Learned estimates of DFT results for known or invented materials (not first-principles results):

When Y₂In₃Ga₂Ag (space group P4/nmm, #129) is calculated with ML-r2SCAN, the mean ε2 over 800–2500 nm (interband only, no Drude term) is 40.5.
We ran ML-r2SCAN on EuNbRh (space group P4/nmm) and found that its mean ε2 over 800–2500 nm (interband only, no Drude term) is 29.4.
We ran ML-r2SCAN on SrZn₂Pd₉ (space group P4/mmm, #123) and found that its mean ε2 over 800–2500 nm (interband only, no Drude term) is 39.7.
We ran ML-r2SCAN on Mg₂MoRh₂ (space group Pmma, #51) and found that its mean ε2 over 800–2500 nm (interband only, no Drude term) is 38.7.